Estimates, from a fitted model

# ML-estimated modulus of compression [GPa]; ML-estimated elastic modulus E [gigapascals]
ScCo$_{4}$Sn | 152, 165
Er0.9Lu0.1HO2 | 110, 136
cubic C$_{6}$O$_{23}$ [Fm$\bar{3}$m, No. 225] | 8.3, 16.4
In$_{0.63}$Ga$_{0.4}$Te | 27.7, 40.6
Sr$_{2}$S | 31.3, 33.1
Zn0.68Fe0.32Se | 56, 66
Na(RuSb$_{3}$)$_{4}$ | 99, 117
CaNb$_{2}$Sn$_{3}$Se$_{9}$ | 38.2, 49.5
Sr$_{9}$Si$_{2}$As$_{3}$H$_{3}$O$_{14}$ | 62, 91
K2SF8 | 14.4, 15.2
SiOs$_{4}$As$_{12}$ | 153, 202
EuDySi$_{4}$N$_{7}$ | 175, 271
CuC$_{3}$ | 81, 129
orthorhombic K$_{2}$MnSeO$_{4}$F$_{3}$ [Pbcn, No. 60] | 31.7, 36.9
cubic Cu$_{0.2}$Ge$_{0.8}$ [Fm$\bar{3}$m, No. 225] | 83, 92
Zr(CoAs3)4 | 130, 213